All results below come from a machine-learned surrogate that estimates what the named method would give; none is a calculation or measurement. Some random noise has been added.

For the neutral binding energy (referenced to the two isolated neutral defects, positive if pairing is favoured) for substitutional Ag on the Si site directly beside S on the Si sublattice in SiGe (F-43m), the surrogate HSE06 value is 1.56 eV.
For a vacant site bordered by two P and one C in substitutional positions in silicon (remark: all defects neutral), the overall binding energy at the surrogate HSE06 level of theory is 4.18 eV.
In the case of a complex of Cl at a site normally held by Si and the Fe_i defect at nearest-neighbour separation in Si (Fd-3m), the association energy (energy released on pairing, with all species neutral) from surrogate HSE06 is 2.2 eV.
As for Na at an interstitial site held at the vacancy-centred Ge4V cluster in silicon (remark: all defects neutral), the incremental interstitial binding energy with surrogate HSE06 comes out at 1.8 eV.
[surrogate HSE06] The defect-pair binding energy for substitutional Br on the Si site as a nearest neighbour of Zr at an interstitial site in SiGe (remark: all defects neutral) is 2.5 eV.
We consider a single Pd atom replacing Ge and a single Zr interstitial side by side in SiGe (F-43m), for which the surrogate HSE06 pair dissociation energy (energy needed to split the neutral pair into isolated neutral defects) is 2.1 eV.
We report the surrogate HSE06 total vacancy-dopant binding energy for a single Mg2AlV defect in Si (Fd-3m) (remark: all defects neutral) as about 5.1 eV.
